Q: What does ML-r2SCAN with hybrid band edges give for amorphous B0.9Ta0.1O1.37N0.15 on GaN (remark: a learned potential made the glass; this method failed a lab check)?
A: The electron tunneling barrier is 3.22 eV.

Task: estimate the ML-r2SCAN with hybrid band edges result for the interface between Ta0.7Zr0.3S2.35 and GaN (remark: a learned potential made the glass; this method failed a lab check).
Answer: electron tunneling barrier 0.79 eV

Task: estimate the ML-r2SCAN with hybrid band edges result for amorphous Ta0.8Si0.2O2.06N0.23 on GaN (remark: a learned potential made the glass; this method failed a lab check).
Answer: electron tunneling barrier 1.23 eV

Task: estimate the ML-r2SCAN with hybrid band edges result for the interface between Sm0.9Mg0.1O1.16N0.5 and GaN (remark: a learned potential made the glass; this method failed a lab check; 4f levels left out).
Answer: electron tunneling barrier 0.85 eV

Task: estimate the ML-r2SCAN with hybrid band edges result for the interface between ScO0.33N0.78 and InGaAs2 (remark: a learned potential made the glass; this method failed a lab check).
Answer: electron tunneling barrier 1.49 eV

Task: estimate the ML-r2SCAN with hybrid band edges result for the interface between Al0.8B0.2O0.91N0.39 and 4H-SiC (remark: a learned potential made the glass; this method failed a lab check).
Answer: electron tunneling barrier 1.05 eV

Q: What does ML-r2SCAN with hybrid band edges give for the interface between Nb0.6Ti0.4O2.3 and Ge (remark: a learned potential made the glass; this method failed a lab check)?
A: The electron tunneling barrier is 1.06 eV.

Task: estimate the ML-r2SCAN with hybrid band edges result for the interface between B0.7Ga0.3O1.5 and InGaAs2 (remark: a learned potential made the glass; this method failed a lab check).
Answer: electron tunneling barrier 3.32 eV

Q: What does ML-r2SCAN with hybrid band edges give for amorphous Si2P2O9 on Si (remark: a learned potential made the glass; this method failed a lab check)?
A: The electron tunneling barrier is 3.52 eV.

Q: What does ML-r2SCAN with hybrid band edges give for amorphous Al0.6Ge0.4O1.7 on monolayer WS2 (remark: a learned potential made the glass; this method failed a lab check)?
A: The electron tunneling barrier is 0.85 eV.

Q: What does ML-r2SCAN with hybrid band edges give for the interface between La0.8Ta0.2O1.7 and InGaAs2 (remark: a learned potential made the glass; this method failed a lab check)?
A: The electron tunneling barrier is 2.87 eV.

Q: What does ML-r2SCAN with hybrid band edges give for the interface between Ho0.9Ca0.1O1.45 and ML MoS2 (remark: a learned potential made the glass; this method failed a lab check; 4f levels left out)?
A: The electron tunneling barrier is 3.32 eV.